Calculated results with some random noise added

approximate hybrid DFT (HSE06) gives the nitrogen-vacancy pair (N_O–Va_O) in monoclinic HfO2 (remark: the host may rearrange around N_O–v_O(+7); N_O–v_O(+7) may not be converged; N_O(+5) may not be converged) an association energy (positive if bound) for (N_O–Va_O)^{7+} formed from N_O^{5+} + Va_O^{2+} of -1.26 eV.
approximate hybrid DFT (HSE06) predicts that the aluminum-aluminum pair (Al_Si–Al_Si) in 3C-SiC has an E(−/0) - E_VBM of 0.38 eV.
approximate hybrid DFT (HSE06) gives the sulfur-vacancy pair (S_N–Va_B) in zincblende BN (remark: S_N–v_B(0) has rearranged away from the named sites) an E(0/+) - E_VBM of 0.19 eV.
approximate hybrid DFT (HSE06) gives the hafnium-yttrium pair (Hf_Al–Y_Al) in sapphire (Al2O3) an association energy (positive if bound) for (Hf_Al–Y_Al)^{+} formed from Hf_Al^{+} + Y_Al^{0} of 0.28 eV.
approximate hybrid DFT (HSE06) predicts that the carbon-magnesium pair (C_O–Mg_Hf) in HfZrO4 in #7 (ordered alloy phase) has an E_CBM - E(2−/−) of 1.58 eV.
approximate hybrid DFT (HSE06) predicts that the lithium-manganese pair (Li_Ga–Mn_Ga) in wurtzite GaN in #186 has an association energy (positive if bound) for (Li_Ga–Mn_Ga)^{0} formed from Li_Ga^{-} + Mn_Ga^{+} of 1.55 eV.
approximate hybrid DFT (HSE06) gives Sr on La's site next to a vacancy of Al in rhombohedral LaAlO3 in R-3c (remark: the host may rearrange around Sr_La–v_Al(0); the host may rearrange around v_Al(+1)) an association energy (positive if bound) for (Sr_La–Va_Al)^{0} formed from Sr_La^{-} + Va_Al^{+} of 1.16 eV.
approximate hybrid DFT (HSE06) predicts that the iron-zinc pair (Fe_Ga–Zn_Ga) in β-Ga2O3 in #12 has an E_CBM - E(0/+) of 3.08 eV.
approximate hybrid DFT (HSE06) gives the boron-lithium pair (B_Si–Li_i) in alpha-quartz SiO2 in #154 (remark: the host may rearrange around B_Si–Li_i(-2); some electrons of B_Si–Li_i(-2) may be the host's own; B_Si–Li_i(-2) may not be converged) an E_CBM - E(2−/0) of 0.1 eV.
approximate hybrid DFT (HSE06) gives diffusion of interstitial iron in bulk 2H-MoS2 (charge state 0, unpaired electrons: 2) (remark: By the program's test, r2SCAN's top is a crossing of two electronic states, and not a smooth saddle; In r2SCAN, at the highest saddle, 1.0 electrons are in levels that lie above the host's conduction edge or under 0.15 eV below it, so they may be the host's, and the defect may not hold this charge there) an E_mig within the (0 0 1) plane of 0.84 eV.
approximate DFT (r2SCAN) gives diffusion of interstitial tantalum in diamond-cubic Ge (charge state +2, unpaired electrons: 3) a 3D migration energy barrier Em of 1.95 eV.